N on Se's site in TlPt2Se3 in P-3m1 (in the growth that favours it most) was studied in ML-r2SCAN with HSE06 band edges (remark: further charges may be stable), where its E_form (EF at midgap) equals 3.18 eV.